Read every value below as a machine-learned estimate of what the stated method would give, not as a calculation or measurement. Some random noise has been added.

The value we adopt for the estimated HSE06 pair binding strength (energy by which the neutral pair lies below its separate neutral constituents) of the Fe-on-Si substitution paired with Na at a site normally held by Si at nearest-neighbour distance in Si3N4 is 1.7 eV.
System: a film of Pt(001) on α-cristobalite-type SiO2(101) with C at a dose of 4.9e14 cm^-2 at the interface (remark: not checked against measurements); functional: estimated r2SCAN; relaxed work of separation (impurity left on the energetically preferred surface): 0.19 J/m².
Note on B on a host lattice site at an interface site in the Cr (bcc)/Ge(001) stack (remark: an idealized interface): segregation energy (final minus initial energy as the dopant leaves the semiconductor interior for the best interface site) with estimated r2SCAN is about -0.42 eV.
Density functional theory with estimated HSE06 puts the pairwise binding energy for BAs with the vanadium interstitial sitting right next to interstitial Cl (remark: all defects neutral) at 0.69 eV.
With estimated r2SCAN+rVV10, the work of separation (relaxed separated slabs minus the joined interface, per unit area, with the impurity on its preferred side) for the Pd(001)/rutile-type RuO2(110) boundary decorated with 1.1e15 atoms/cm² of H (remark: this method has passed no lab check, and failed one on pairs that react) is 1.3 J/m².
If you need the interstitial detachment energy (cost of moving the added interstitial far from the cluster, all species neutral) for interstitial N bound to the B2V complex in silicon, estimated HSE06 gives 3.99 eV.
If estimated r2SCAN+rVV10 is used for RuAl(110) deposited over H impurities at 1.0e15 cm⁻² on spinel-type MgAl2O4(001) (remark: this method failed a lab check: a work of adhesion's change between two substrates), the resulting separation energy per unit area (after relaxation, impurity kept on the side that minimizes the energy) is 0.48 J/m².
As for one Ta atom in an interstitial position held at a dopant-vacancy complex of composition C2V in silicon, the neutral-interstitial binding energy with estimated HSE06 comes out at 4.5 eV.
